{"compound": "Cu₂ZnSiNa₄", "space_group": "Pc, No. 7", "method": "ML-DFT-r2SCAN", "θD [K]": 265}
{"compound": "Be₅Ge₄As₃P₇", "space_group": "I4mm, No. 107", "method": "ML-r2SCAN+rVV10", "θD [K]": 514}
{"compound": "Pb₃AlTi₁₈O₄₀", "space_group": "C2/m, No. 12", "method": "ML-r2SCAN+U", "θD [K]": 508}
{"compound": "LaCa₃Se₄", "space_group": "Cmmm, No. 65", "method": "ML-r2SCAN+rVV10", "θD [K]": 316}
{"compound": "Zr₂Pt₂LaBa", "space_group": "P-3m1, No. 164", "method": "ML-DFT-r2SCAN", "θD [K]": 174}
{"compound": "GdU₂Ni₆GePd", "space_group": "Pnma, No. 62", "method": "ML-DFT-r2SCAN", "θD [K]": 280}
{"compound": "Al₁₇Tm₂", "space_group": "R-3m, No. 166", "method": "ML-DFT-r2SCAN", "θD [K]": 355}
{"compound": "Th3C4Sb", "space_group": "I-42m", "method": "ML-r2SCAN+rVV10", "θD [K]": 281}
{"compound": "Cr₂CaGe₄O₁₂", "space_group": "C2, No. 5", "method": "ML-r2SCAN+U", "θD [K]": 515}
{"compound": "Nb₃GeN", "space_group": "Cmcm, No. 63", "method": "ML-DFT-r2SCAN", "θD [K]": 475}
{"compound": "ZrHfSiGe", "space_group": "P2₁3, No. 198", "method": "ML-DFT-r2SCAN", "θD [K]": 371}
{"compound": "Zr2AsTe", "space_group": "Cmcm", "method": "ML-r2SCAN+rVV10", "θD [K]": 320}
{"compound": "Rh₇FeAl₂Nd₄", "space_group": "C2, No. 5", "method": "ML-DFT-r2SCAN", "θD [K]": 273}
{"compound": "Sr8AlGa3Pd12", "space_group": "I4/mcm", "method": "ML-DFT-r2SCAN", "θD [K]": 221}
{"compound": "GaOsReGe₂", "space_group": "I4mm, No. 107", "method": "ML-r2SCAN+rVV10", "θD [K]": 421}
{"compound": "Y2RhSb", "space_group": "I41/amd", "method": "ML-r2SCAN+rVV10", "θD [K]": 267}
{"compound": "PdIn₂Y", "space_group": "P4/mmm, No. 123", "method": "ML-DFT-r2SCAN", "θD [K]": 262}
{"compound": "Y2Zn7Ge", "space_group": "P-4m2", "method": "ML-DFT-r2SCAN", "θD [K]": 309}
{"compound": "AuPdCoFe", "space_group": "R3m, No. 160", "method": "ML-DFT-r2SCAN", "θD [K]": 287}
{"compound": "PdSnS3", "space_group": "C2/m", "method": "ML-r2SCAN+rVV10", "θD [K]": 198}
{"compound": "SrCoP2O7", "space_group": "P21/c", "method": "ML-r2SCAN+U", "θD [K]": 466}
{"compound": "Sn₄Cu₃CaO₁₂", "space_group": "Im-3, No. 204", "method": "ML-DFT-r2SCAN", "θD [K]": 563}
{"compound": "trimanganese carbide", "space_group": "P6₃22, No. 182", "method": "ML-DFT-r2SCAN", "θD [K]": 506}
{"compound": "Cu₃Na₂Ge₅O₁₄", "space_group": "P-1, No. 2", "method": "ML-DFT-r2SCAN", "θD [K]": 400}
{"compound": "Ni₅Sr₂B₄", "space_group": "C2/m, No. 12", "method": "ML-DFT-r2SCAN", "θD [K]": 446}
{"compound": "Nb₅B₂Ag", "space_group": "I4/mcm, No. 140", "method": "ML-DFT-r2SCAN", "θD [K]": 463}
{"compound": "RbGe₁₀BiTe₄Se₄", "space_group": "I4/m, No. 87", "method": "ML-r2SCAN+rVV10", "θD [K]": 198}
{"compound": "WLi", "space_group": "Pm-3m, No. 221", "method": "ML-DFT-r2SCAN", "θD [K]": 311}
{"compound": "AuPt₂Pd", "space_group": "C2/m, No. 12", "method": "ML-DFT-r2SCAN", "θD [K]": 223}
{"compound": "Zn₂Pd₃Zr", "space_group": "P4/mmm, No. 123", "method": "ML-DFT-r2SCAN", "θD [K]": 311}
{"compound": "Ba3CuN2", "space_group": "Cmcm", "method": "ML-DFT-r2SCAN", "θD [K]": 179}
{"compound": "Sr2CrN3", "space_group": "P-1", "method": "ML-DFT-r2SCAN", "θD [K]": 422}